glassy La<sub>0.67</sub>Ta<sub>0.33</sub>O<sub>1.83</sub>; ML-r²SCAN+rVV10 (remark: a learned potential made the glass); modulus of elasticity: 84 GPa
glassy AlSiYO<sub>x</sub>N<sub>y</sub> (Al:Si:Y = 43:32:25, O:N = 80:20); ML-r²SCAN+rVV10 (remark: a learned potential made the glass); modulus of elasticity: 127 GPa